Surrogate-model predictions

Within ML-estimated r²SCAN+rVV10, Cd (0001) deposited on β-YF3-structured YF3 (111) (remark: this method failed a lab check: a work of adhesion's change between two substrates) is found to have an interfacial work of separation of 0.37 J m-2.
L12 NbIr3 (100) on a trigonal CaCd2Sb2 (0001) substrate was studied in ML-estimated r²SCAN+rVV10 (remark: this method failed a lab check: work of separation), where its interfacial work of separation equals 2.72 J m-2.
trigonal SrMg2As2 (0001) on an ε-GaSe (0001) substrate was studied in ML-estimated r²SCAN+rVV10, where its interfacial work of separation equals 0.34 J m-2.
Within ML-estimated r²SCAN+rVV10, tetragonal TiAlN2 (110) [rock salt (100)] on a hexagonal LaCu2 (10-11) substrate is found to have an interfacial work of separation of 1.46 J m-2.
Within ML-estimated r²SCAN+rVV10, I41md NbP(001) on P-6m2 WN(10-10) is found to have an interfacial work of separation of 3.97 J m-2.
cubic Nb3Ge (111) on a bcc K (110) substrate was studied in ML-estimated r²SCAN+rVV10, where its interfacial work of separation equals 0.86 J m-2.
Within ML-estimated r²SCAN+rVV10, Pbam Y4C5(010) on Pm-3m YbHg(110) is found to have an interfacial work of separation of 2.1 J m-2.
Within ML-estimated r²SCAN+rVV10, rhombohedral Y2C (10-14) on a tetragonal Y2BiO2 (101) substrate is found to have an interfacial work of separation of 1.87 J m-2.